The following values are all machine-learning estimates of the named functional's results, rather than calculations or measurements. Some random noise has been added.

Estimated minimum segregation energy (interface minus semiconductor interior, at the most favourable site) for an extra S atom between lattice sites at the boundary between silicon(110) and a film of vanadium digermanide (CrSi2 type) (remark: an idealized interface) (ML-estimated r2SCAN): -3.09 eV.
Within the ML-estimated r2SCAN approximation, the best-site segregation energy for an interface between gadolinium monosilicide and silicon(110) containing the Ag_i defect (remark: an idealized interface) takes the value -3.3 eV.
Modelling the W_i defect at the interface between TaPt$_2$ and silicon(001) (remark: an idealized interface) with ML-estimated r2SCAN, one finds that the energy of segregation (dopant at the optimal interface site minus dopant in the semiconductor) is -1.94 eV.
Estimated segregation energy per atom (most stable interface position minus a position inside the semiconductor) for an interstitial vanadium atom at the a-Zr$_{0.9}$Y$_{0.1}$O$_{1.95}$/silicon(001) interface (remark: an idealized interface; a learned potential made the glass) (ML-estimated r2SCAN): about -0.07 eV.
If ML-estimated r2SCAN is used for Ga at a site normally held by Si placed at the HfSn-on-SiGe(110) interface (remark: an idealized interface), the resulting dopant segregation energy is about -0.6 eV.
System: the Nb interstitial at the boundary between germanium(001) and a film of nickel diarsenide (remark: an idealized interface); functional: ML-estimated r2SCAN; segregation energy (final minus initial energy as the dopant leaves the semiconductor interior for the best interface site): -2.93 eV.
